Approximate values: calculated results with some random noise added.

Note on Ti migration by the vacancy mechanism in Ir (Fm-3m, fcc, on Ir's site, paired with a vacancy of Ir): highest TS energy among impurity hops with approximate r2SCAN is 1.88 eV.
For diffusion of the Zr_Rh-V_Rh complex in fcc Rh, the highest TS energy among impurity hops at the approximate r2SCAN level of theory is 1.12 eV.
If approximate HSE06 is used for diffusion of the Cu_Zn-V_Zn complex in wurtzite ZnO (2- charge state, unpaired electrons: 1), the resulting highest TS energy among impurity hops is about 1.36 eV.
Applied to diffusion of the Sn_In-V_In complex in zinc-blende InP (2- charge state), approximate HSE06 gives the highest TS energy among impurity hops as about 2.06 eV.
